Neural-network predictions for materials that may not exist

We ran ML-HSE06 on a manganese-on-arsenic substitution (Mn_As) in Sb2As8O25 (Pa-3, #205) (remark: further charges may be stable) and found that its charge-state transition level (+/0) referenced to the VBM is 0.7 eV.